AuIn2 (111) contact to monolayer ZrS3 / ML-r2SCAN+rVV10 with HSE06 band edges (remark: this method failed a lab check) / n-type Schottky barrier height 0.10 eV
NaLi2LaAs2 in P-3m1, #164 / ML-DFT-r2SCAN / mh* 0.46 m0
HfTiCr3As5 in R3m, #160, (0001) surface plane / ML-BEEF-vdW, on RPBE's structures / BEEF-vdW hydrogen adsorption energy E_ads -0.31 eV
Gd/diamond (110) stack / ML-DFT-r2SCAN / specific interface energy γi 2.57 J m⁻²